Surrogate-model predictions for possibly hypothetical materials.

Calculations on a film of Ru3V on a-HfO2 with ML-DFT (r2SCAN) (remark: a learned potential made the glass; this method failed a lab check) yield a gate electrode EWF of 4.2 eV.